Surrogate-model predictions

[surrogate HSE06] polar orthorhombic HfO2, single K interstitial in the first coordination shell of the Ca_Hf substitutional defect (remark: shallow levels aren't counted): CBM-referenced depth of ε(+1/-1) = 5.05 eV
[estimated HSE06] wurtzite GaN [P63mc], complex of Mn replacing a Ga atom and a Na atom occupying a Ga site (remark: shallow levels aren't counted): depth of the 0/-1 level below the CBM = 1.92 eV